Surrogate-model predictions

We ran ML-predicted r2SCAN+rVV10 on the Co2MnSn(100) [Fm-3m]/BaZnOS(010) [Cmcm] interface (remark: this method failed a lab check: work of separation) and found that its work of separation (WoS) is 1.55 J m⁻².
When the Rh(111) [Fm-3m]/SrHg(100) [Pm-3m] interface is calculated with ML-predicted r2SCAN+rVV10, the work of separation (WoS) is 2.82 J m⁻².
When the Sb2Te3(0001) [R-3m]/Lu2Sn2O7(110) [Fd-3m] interface is calculated with ML-predicted r2SCAN+rVV10, the work of separation (WoS) is 0.36 J m⁻².
We ran ML-predicted r2SCAN+rVV10 on Cd(0001) on a rock salt-type ScN(001) substrate (remark: this method failed its lab check) and found that its interfacial cleavage energy is 0.74 J m⁻².
When the LaMg(110) [Pm-3m]/Ba2NF(01-12) [R-3m] interface is calculated with ML-predicted r2SCAN+rVV10 (remark: this method failed a lab check: work of separation), the work of separation (WoS) is 0.33 J m⁻².
When P213 PdGa(110) on P2/c InTaO4(010) is calculated with ML-predicted r2SCAN+rVV10 (remark: this method failed a lab check: work of separation), the work of separation (WoS) is 1.2 J m⁻².
When the RhTe(10-10) [P6_3/mmc]/SrSn(010) [Cmcm] interface is calculated with ML-predicted r2SCAN+rVV10, the work of separation (WoS) is 0.99 J m⁻².
We ran ML-predicted r2SCAN+rVV10 on R-3m KDyS2(10-14) on Fm-3m SnF3(110) and found that its work of separation (WoS) is 0.62 J m⁻².
We ran ML-predicted r2SCAN+rVV10 on the NbRh3(100) [Pm-3m]/Cr2AlC(0001) [P6_3/mmc] interface and found that its work of separation (WoS) is 5.62 J m⁻².
We ran ML-predicted r2SCAN+rVV10 on Pm-3m Ca3SnO(100) on P63/mmc BaNiO3(11-20) and found that its work of separation (WoS) is 1.68 J m⁻².
We ran ML-predicted r2SCAN+rVV10 on Cu(111) on a scheelite-type CaMoO4(001) substrate (remark: this method failed a lab check: a work of adhesion's change between two substrates) and found that its interfacial cleavage energy is 0.6 J m⁻².
When the Ir2Si(001) [Pnma]/Hf3Te2(001) [I4/mmm] interface is calculated with ML-predicted r2SCAN+rVV10, the work of separation (WoS) is 0.97 J m⁻².
When the Pd(111) [Fm-3m]/Pt2Ge3(100) [Pnma] interface is calculated with ML-predicted r2SCAN+rVV10, the work of separation (WoS) is 3.57 J m⁻².
We ran ML-predicted r2SCAN+rVV10 on the YbSi2(10-11) [P6/mmm]/Ni3Se2(10-11) [R32] interface and found that its work of separation (WoS) is 1.34 J m⁻².
When the LaNi2(100) [Fd-3m]/SrHg(110) [Pm-3m] interface is calculated with ML-predicted r2SCAN+rVV10, the work of separation (WoS) is 1.69 J m⁻².
We ran ML-predicted r2SCAN+rVV10 on the LaAsTe(001) [Pnma]/ZnSe(110) [F-43m] interface and found that its work of separation (WoS) is 0.51 J m⁻².
We ran ML-predicted r2SCAN+rVV10 on Al(001) on Sc-ended ScB2(11−21) (aluminium diboride structure) (remark: this method has passed no lab check, and failed one on pairs that react) and found that its interfacial cleavage energy is 2.09 J m⁻².
We ran ML-predicted r2SCAN+rVV10 on the FePt(100) [P4/mmm]/LaS(100) [Fm-3m] interface and found that its work of separation (WoS) is 1.9 J m⁻².
We ran ML-predicted r2SCAN+rVV10 on the Al(100) [Fm-3m]/SnF3(100) [Fm-3m] interface (remark: this method failed a lab check: work of separation) and found that its work of separation (WoS) is 0.55 J m⁻².
We ran ML-predicted r2SCAN+rVV10 on the ZrSiSe(001) [P4/nmm]/BaMoO4(001) [I4_1/a] interface (remark: this method failed a lab check: work of separation) and found that its work of separation (WoS) is 0.31 J m⁻².
We ran ML-predicted r2SCAN+rVV10 on the ZrSi2(021) [Cmcm]/Nb3B4(001) [Immm] interface and found that its work of separation (WoS) is 3.94 J m⁻².
We ran ML-predicted r2SCAN+rVV10 on the Bi4Se3(0001) [R-3m]/CdSe(11-20) [P6_3mc] interface (remark: this method failed a lab check: work of separation) and found that its work of separation (WoS) is 0.28 J m⁻².
When the LaRu2(110) [Fd-3m]/Ga2AsP(100) [P-4m2] [zincblende (110)] interface is calculated with ML-predicted r2SCAN+rVV10 (remark: this method failed a lab check: work of separation), the work of separation (WoS) is 2.62 J m⁻².
We ran ML-predicted r2SCAN+rVV10 on the Zr5Si3(0001) [P6_3/mcm]/ZnSe(111)A [F-43m] interface (remark: this method failed a lab check: work of separation) and found that its work of separation (WoS) is 2.42 J m⁻².
When the Al(111) [Fm-3m]/Ta2Si(101) [I4/mcm] interface is calculated with ML-predicted r2SCAN+rVV10, the work of separation (WoS) is 3.45 J m⁻².
We ran ML-predicted r2SCAN+rVV10 on the CrB4(100) [Pnnm]/BaCu2O2(001) [I4_1/amd] interface (remark: this method failed a lab check: work of separation) and found that its work of separation (WoS) is 3.37 J m⁻².
When Fm-3m LaBi(100) on P-421c Pd4Se(001) is calculated with ML-predicted r2SCAN+rVV10, the work of separation (WoS) is 2.31 J m⁻².
When the Nb2GaC(0001) [P6_3/mmc]/WS2(0001) [P6_3/mmc] interface is calculated with ML-predicted r2SCAN+rVV10 (remark: this method failed a lab check: work of separation), the work of separation (WoS) is 2.04 J m⁻².
When the NiAl(111) [Pm-3m]/Mg3Sb2(0001) [P-3m1] interface is calculated with ML-predicted r2SCAN+rVV10 (remark: this method failed a lab check: work of separation), the work of separation (WoS) is 2.25 J m⁻².
We ran ML-predicted r2SCAN+rVV10 on the ErMg(100) [Pm-3m]/ScRh3(110) [Pm-3m] interface and found that its work of separation (WoS) is 4.42 J m⁻².
When Ni(111) on a FeSi-type RhSi(110) substrate is calculated with ML-predicted r2SCAN+rVV10 (remark: this method has passed no lab check, and failed one on pairs that react), the interfacial cleavage energy is 3.68 J m⁻².
We ran ML-predicted r2SCAN+rVV10 on P6/mmm LaGa2(10-12) on P4mm PbTiO3(210) (remark: this method failed a lab check: work of separation) and found that its work of separation (WoS) is 2.87 J m⁻².